Machine-learning estimates, not calculations

Calculations on Li in an interstitial position next to F in an interstitial position (Li(i)–F(i)) in GaN with ML-HSE06 hybrid DFT (remark: shallow levels aren't counted) yield a (2+/0) thermodynamic transition level above the valence band edge of 0.28 eV.
With ML-predicted HSE06 hybrid DFT, we obtain for C on Ge's site next to Te on Ge's site in diamond-cubic Ge (space group Fd-3m) (remark: shallow levels aren't counted) a (1+/0) thermodynamic transition level above the valence band edge of 0.5 eV.
Calculations on F replacing O next to Ag replacing Hf (F(O)–Ag(Hf)) in monoclinic HfO2 (space group P21/c) with ML-predicted HSE06 hybrid DFT yield a binding energy (neutral pair from neutral constituents, energy released on pairing) of 5.47 eV.
With ML-predicted HSE06 hybrid DFT, we obtain for Li in an interstitial position next to Ge replacing Si (Li(i)–Ge(Si)) in 3C-SiC a binding energy (E_F = E_v + E_g/2, energy released on pairing) of 0.07 eV.
With surrogate HSE06 hybrid DFT, we obtain for F replacing O next to Be replacing Ti (F(O)–Be(Ti)) in antiferrodistortive SrTiO3 a binding energy (Be(Ti) (q = 0) + F(O) (q = +1) ⇌ (Be(Ti)–F(O)) (q = +1), energy released on pairing) of 0.34 eV.
With ML-estimated HSE06 hybrid DFT, we obtain for an O-on-N antisite next to Ga replacing N (O(N)–Ga(N)) in Si2N2O (space group Cmc21) (remark: shallow levels aren't counted) a (1+/0) thermodynamic transition level above the valence band edge of 3.15 eV.
Calculations on Nb on Al's site next to Ta on La's site in rhombohedral LaAlO3 (space group R-3c) with ML-estimated HSE06 hybrid DFT (remark: shallow levels aren't counted) yield a (0/1-) thermodynamic transition level above the valence band edge of 4.96 eV.
With ML-HSE06 hybrid DFT, we obtain for Si replacing Cu next to N replacing O (Si(Cu)–N(O)) in cuprite (Cu2O) (remark: shallow levels aren't counted) a (1+/0) thermodynamic transition level above the valence band edge of 0.1 eV.